Within ML-r2SCAN, Al2Ta [Cmmm] is found to have a unscreened plasma energy of free electrons of 4.76 eV. Within ML-r2SCAN, MoPd4Al5 [P4/mmm] is found to have a unscreened plasma energy of free electrons of 5.29 eV. Within ML-r2SCAN, Ga7Sr5Y [P6_3/mcm] is found to have a unscreened plasma energy of free electrons of 2.27 eV. Li3SiAg3GeS8 [I4mm] was studied in ML-r2SCAN, where its unscreened plasma energy of free electrons equals 1.74 eV. Within ML-r2SCAN, Ag10Ga4ZnCa3 [Fm-3m] is found to have a unscreened plasma energy of free electrons of 4.73 eV. GaIrRhAg [I-4m2] was studied in ML-r2SCAN, where its unscreened plasma energy of free electrons equals 5.43 eV. Mo4Mn5Ta [P4/mmm] was studied in ML-r2SCAN, where its unscreened plasma energy of free electrons equals 4.05 eV. In4Mg3Ni [P4/mmm] was studied in ML-r2SCAN, where its unscreened plasma energy of free electrons equals 7.07 eV. Y3Si4 [R-3] was studied in ML-r2SCAN, where its unscreened plasma energy of free electrons equals 2.73 eV. Within ML-r2SCAN, Rh2NiBa [R3m] is found to have a unscreened plasma energy of free electrons of 3.23 eV. Within ML-r2SCAN+rVV10, BiSnY [I4/mmm] is found to have a unscreened plasma energy of free electrons of 4.86 eV. Within ML-r2SCAN, Rh9Pt3PuBa3 [R-3m] is found to have a unscreened plasma energy of free electrons of 2.95 eV. Within ML-r2SCAN, TaY2CO [C2/c] is found to have a unscreened plasma energy of free electrons of 2.74 eV. Ga7Li3 [Im-3m] was studied in ML-r2SCAN, where its unscreened plasma energy of free electrons equals 7.37 eV. Zr3ScTi2Pt15 [P-3m1] was studied in ML-r2SCAN, where its unscreened plasma energy of free electrons equals 2.12 eV. Within ML-r2SCAN, Al2GaAg2 [P-3m1] is found to have a unscreened plasma energy of free electrons of 7.29 eV. Al2IrHf [P4/mmm] was studied in ML-r2SCAN, where its unscreened plasma energy of free electrons equals 5.08 eV. Within ML-r2SCAN, Sn2Ni4Ag3 [C2/m] is found to have a unscreened plasma energy of free electrons of 5.35 eV. Y2Sb2O [C2/m] was studied in ML-r2SCAN+rVV10, where its unscreened plasma energy of free electrons equals 2.01 eV. IrPt7 [Fm-3m] was studied in ML-r2SCAN, where its unscreened plasma energy of free electrons equals 7.07 eV. HfAlSr2O6 [Ibam] was studied in ML-r2SCAN+U, where its unscreened plasma energy of free electrons equals 1.83 eV. Zn9Ca3Ge2 [Immm] was studied in ML-r2SCAN, where its unscreened plasma energy of free electrons equals 4.62 eV. Within ML-r2SCAN+rVV10, Ru2SbTe [P4mm] is found to have a unscreened plasma energy of free electrons of 3.21 eV. Within ML-r2SCAN+rVV10, Bi2BaSb [P4/mmm] is found to have a unscreened plasma energy of free electrons of 6.68 eV. Within ML-r2SCAN, Au3GaZr4La2 [I2_12_12_1] is found to have a unscreened plasma energy of free electrons of 2.27 eV. Within ML-r2SCAN, Ga4AgC3 [C2/m] is found to have a unscreened plasma energy of free electrons of 4.36 eV. Pt9Al8La4Ca27 [P3m1] was studied in ML-r2SCAN, where its unscreened plasma energy of free electrons equals 1.39 eV. Within ML-r2SCAN, ZnInLa2 [Pmm2] is found to have a unscreened plasma energy of free electrons of 3.06 eV. Within ML-r2SCAN, Pt3RuIr17Ti2 [Pbam] is found to have a unscreened plasma energy of free electrons of 4.92 eV. ZrPd3Pt4 [Immm] was studied in ML-r2SCAN, where its unscreened plasma energy of free electrons equals 4.08 eV. Within ML-r2SCAN, Sn3Y5S [P6_3/mcm] is found to have a unscreened plasma energy of free electrons of 1.63 eV. Lu4Ce3C4 [P-1] was studied in ML-r2SCAN, where its unscreened plasma energy of free electrons equals 1.41 eV.